Predictions of a model fitted to DFT for known or invented materials (not first-principles results)

- (11-1)-oriented TiP2O7 surface (space group C2/c), from the bulk band edges: ML-r2SCAN meta-GGA ionization potential (IP) 9.92 eV